Values estimated by a neural network for real and hypothetical materials (not simulated directly):

| Crystal | Space group | Method | Remark | Result |
|---|---|---|---|---|
| amorphous Al73La20B7 oxynitride with 52% N | - | ML-r2SCAN+rVV10 | a learned potential made the glass | material density 3.97 g/cm^3 |
| C16H12N2S3 | P-1 | ML-r2SCAN+rVV10 | - | average electron effective mass 5.2 m_e |
| hexagonal Fe1 Ir1 La3 S7 | P63 | ML-r2SCAN | - | G-modulus 28.0 GPa |
| amorphous Al0.82Ba0.12B0.06OxNy (N/(N+O) = 0.35) | - | ML-r2SCAN+rVV10 | a learned potential made the glass | elastic modulus 134 GPa |